Please note that all values here are machine-learned estimates of the indicated method's results, not actual calculations or measurements. Some random noise has been added.

Based on ML-r2SCAN, the interface segregation energy (lowest-energy interface site minus semiconductor bulk site) for interstitial Ta at the interface of Si(001) with an overlayer of Cr3Si (remark: an idealized interface) is estimated at -3.2 eV.
The value we adopt for the ML-HSE06 binding energy (neutral pair relative to its separate neutral parts, positive if bound) of Bi on the Ga sublattice directly beside the Ga monovacancy in crystalline InGaZnO4, with Ga and Zn ordered in rows is 4.2 eV.
For a single W interstitial immediately neighbouring the C interstitial in fluorite CeO2 (remark: all defects neutral), the pair binding energy expected from ML-HSE06 is 1.20 eV.
Next is monoclinic tungsten trioxide-type WO3(001) coated with Au(111), with a sheet density of 2.8e14 H atoms per cm² at the boundary (remark: not checked against measurements), where ML-r2SCAN puts the relaxed separation work at about 0.2 J/m2.
Q: What is the ML-HSE06 neutral-pair binding energy (positive when the pair is more stable than its separate neutral parts) for one Ba atom in place of a host Si atom and one Zr atom in an interstitial position in adjacent positions in the Si (Fd-3m) lattice? A: about 2.87 eV.
We report the ML-HSE06 binding energy (drop in energy from two distant neutral defects to one neutral pair) for the nearest-neighbour pair of the Sc_i defect and Ba occupying one Sn site in SnO as about 0.7 eV.
Modelling Zn on a host lattice site at the buried interface of amorphous Mg0.8Al0.2O1.1-covered Si(001) (remark: an idealized interface; a learned potential made the glass) with ML-r2SCAN, one finds that the energy of segregation (dopant at the optimal interface site minus dopant in the semiconductor) is 0.1 eV.
If you need the film-substrate work of separation (including relaxation, with the impurity remaining on the surface where it is more stable) for an overlayer of Pd(001) on RuO2(110) (rutile structure) with Al impurities at 1.1e15 cm⁻² at the buried interface (remark: not checked against measurements), ML-r2SCAN gives about 3.5 J/m².
Turning to an interface holding 0.83 ML of S between AgMg(110) and ZnTiO3(0001) (ilmenite structure) (remark: this method failed a lab check: a work of adhesion's change between two substrates), the ML-r2SCAN+rVV10 relaxed work of separation (cost per unit area of detaching the film, with the impurity on the more favourable face) amounts to 0.55 J/m².
For a pair of adjacent defects in WS2 (P63/mmc) comprising a single Cl atom replacing S and substitutional Be on the W site, the pair stabilization energy (energy saved by combining two neutral defects into a neutral complex) expected from ML-HSE06 is 2.21 eV.
Our ML-HSE06 estimate of the interstitial binding energy (relative to the existing neutral cluster and a distant neutral interstitial, positive if bound) for the B interstitial trapped by the vacancy-dopant cluster Si4V in germanium is 6.1 eV.
The entry for CuPd(110) in contact with La2SiO5(-101) (X1 oxyorthosilicate structure) across an interface containing Mn impurities at 2.8e14 cm⁻² (remark: not checked against measurements) records the ML-r2SCAN relaxed separation energy per unit area as 1.0 J/m2.
